Source of all values: a machine-learned model estimating the named method's output, not calculations or measurements. Some random noise has been added.

The table lists the ML-predicted HSE06 defect-defect binding energy for the nearest-neighbour configuration of a vacancy on the Ga sublattice and one Fe atom in place of a host Ga atom in GaP (remark: all defects neutral) as 0.6 eV.
Note that the ML-predicted HSE06 pair binding energy (energy of the isolated neutral defects minus that of the neutral pair) for monolayer WSe2 with a single Mg atom replacing W sitting right next to an adsorbed Nb atom is 2.62 eV.
The short answer is that the ML-predicted HSE06 binding energy for the 1NN complex of a single Sb atom replacing N with the Br_N substitutional defect in cubic BN (remark: all defects neutral) is 0.3 eV.
ML-predicted r2SCAN work of separation after relaxation for B-type pentoxide-type Nb2O5(111) coated with Os(0001), with H at a coverage of 1/4 ML at the boundary (remark: not checked against measurements): about 1.12 J/m².
As for an interstitial Ag atom where HfSn meets Ge(001) (remark: an idealized interface), the best-site segregation energy (interface minus semiconductor interior) with ML-predicted r2SCAN comes out at about -2.1 eV.
ML-predicted HSE06 predicts the neutral-pair binding energy for a single Au interstitial and interstitial B side by side in zircon, ZrSiO4 to be about 2.29 eV.
For the Fe interstitial directly beside the Se_Si substitutional defect in SiGe, ordered as zinc blende (the real alloy is random), ML-predicted HSE06 gives the pair dissociation energy (energy needed to split the neutral pair into isolated neutral defects) as 0.37 eV.
Going by ML-predicted HSE06, the pairing energy (isolated neutral defects minus neutral pair, positive if bound) for the Co_i defect adjacent to one Pt atom in an interstitial position in orthorhombic Si2N2O should be about 1.8 eV.
According to ML-predicted HSE06, the neutral-state binding energy for a pair of adjacent defects in SiGe comprising substitutional Sr on the Si site and substitutional Sr on the Ge site equals 2.04 eV.
Going by ML-predicted HSE06, the binding energy (neutral pair relative to its separate neutral parts, positive if bound) for H at an interstitial site as a nearest neighbour of Pd occupying one N site in orthorhombic Si2N2O should be about 3.2 eV.
With ML-predicted HSE06, the attachment energy (one extra neutral interstitial joining a neutral cluster, positive if bound) for Zr at an interstitial site attached to a monovacancy with four B substituted in its first shell in silicon is about 4.67 eV.
ML-predicted HSE06 predicts the neutral complex binding energy for the Nb_i defect immediately neighbouring substitutional N on the O site in cuprite Cu2O to be about 2.0 eV.
